Learned estimates of DFT results (not calculations)

With ML-r²SCAN+rVV10, we obtain for monolayer MoSi2N4 on Ni(111) an unrelaxed W_sep of 0.5 J/m².
With ML-r²SCAN+rVV10, we obtain for the Ru(10-10)/1L-h-BN junction an unrelaxed W_sep of 0.7 J/m².